Crystal & Space group & Functional & Plasma frequency ω$_{p}$ [eV] \\
\hline
YScAgIn & F$\bar{4}$3m, cubic & ML-r2SCAN meta-GGA & 3.12 \\